{"compound": "amorphous Si53Al31Ti16 oxide", "method": "ML-r2SCAN", "remark": "a learned potential made the glass", "formation energy [eV/atom]": -2.99}
{"compound": "amorphous Ga30Te13Se57 (at.%)", "method": "ML-r2SCAN+D3", "remark": "a learned potential made the glass", "formation energy [eV/atom]": -0.39}
{"compound": "amorphous Ge9As43Sb23Te17Se8 (at.%)", "method": "ML-r2SCAN+D3", "remark": "a learned potential made the glass", "formation energy [eV/atom]": 0.05}
{"compound": "amorphous Ge27Te52O21", "method": "ML-r2SCAN+D3", "remark": "a learned potential made the glass", "formation energy [eV/atom]": -0.25}
{"compound": "amorphous Al59Sc22As19 oxide", "method": "ML-r2SCAN", "remark": "a learned potential made the glass", "formation energy [eV/atom]": -3.02}
{"compound": "amorphous Ge15Si11Te45S29", "method": "ML-r2SCAN+D3", "remark": "a learned potential made the glass", "formation energy [eV/atom]": -0.18}
{"compound": "amorphous SiO2–SrO–Y2O3 (91.8 mol% SiO2, 6.1 mol% SrO, 2 mol% Y2O3)", "method": "ML-r2SCAN", "remark": "a learned potential made the glass", "formation energy [eV/atom]": -2.97}
{"compound": "amorphous As38Te48Se14", "method": "ML-r2SCAN+D3", "remark": "a learned potential made the glass", "formation energy [eV/atom]": 0.09}
{"compound": "amorphous Ge37Sb8Te55 (at.%)", "method": "ML-r2SCAN+D3", "remark": "a learned potential made the glass", "formation energy [eV/atom]": 0.04}
{"compound": "amorphous Ga11Ge14As20Te11S44 (at.%)", "method": "ML-r2SCAN+D3", "remark": "a learned potential made the glass", "formation energy [eV/atom]": -0.24}
{"compound": "amorphous Al64Y36 oxynitride with 36% N", "method": "ML-r2SCAN", "remark": "a learned potential made the glass", "formation energy [eV/atom]": -2.60}
{"compound": "amorphous Sc0.54Si0.38Ti0.08O1.15N0.38", "method": "ML-r2SCAN", "remark": "a learned potential made the glass", "formation energy [eV/atom]": -2.81}
{"compound": "amorphous Ge27Te47Se26 (at.%)", "method": "ML-r2SCAN+D3", "remark": "a learned potential made the glass", "formation energy [eV/atom]": -0.02}
{"compound": "amorphous Ge7Rh11Ga2Se80", "method": "ML-r2SCAN+D3", "remark": "a learned potential made the glass", "formation energy [eV/atom]": -0.20}
{"compound": "amorphous Al0.57La0.27Y0.16O0.81N0.46", "method": "ML-r2SCAN", "remark": "a learned potential made the glass", "formation energy [eV/atom]": -2.60}
{"compound": "amorphous Si0.47La0.46Sc0.07O1.2N0.36", "method": "ML-r2SCAN", "remark": "a learned potential made the glass", "formation energy [eV/atom]": -2.92}
{"compound": "amorphous Sb17Te48Se35", "method": "ML-r2SCAN+D3", "remark": "a learned potential made the glass", "formation energy [eV/atom]": 0.01}
{"compound": "amorphous Ge44Si10Se36S10 (at.%)", "method": "ML-r2SCAN+D3", "remark": "a learned potential made the glass", "formation energy [eV/atom]": -0.12}
{"compound": "amorphous Ge16As44Sb5Se35 (at.%)", "method": "ML-r2SCAN+D3", "remark": "a learned potential made the glass", "formation energy [eV/atom]": -0.01}
{"compound": "amorphous GeO2–Al2O3–SrO (69.3 mol% GeO2, 11.7 mol% Al2O3, 19 mol% SrO)", "method": "ML-r2SCAN", "remark": "a learned potential made the glass", "formation energy [eV/atom]": -2.50}
{"compound": "amorphous SiO2–La2O3–TiO2 (56.4 mol% SiO2, 22.7 mol% La2O3, 20.9 mol% TiO2)", "method": "ML-r2SCAN", "remark": "a learned potential made the glass", "formation energy [eV/atom]": -3.29}
{"compound": "amorphous Ge27As26Te47 (at.%)", "method": "ML-r2SCAN+D3", "remark": "a learned potential made the glass", "formation energy [eV/atom]": 0.09}
{"compound": "amorphous Al38Ta34Y28 oxide", "method": "ML-r2SCAN", "remark": "a learned potential made the glass", "formation energy [eV/atom]": -3.25}
{"compound": "amorphous SiO2–Al2O3 (88.9 mol% SiO2, 11.1 mol% Al2O3)", "method": "ML-r2SCAN", "remark": "a learned potential made the glass", "formation energy [eV/atom]": -2.93}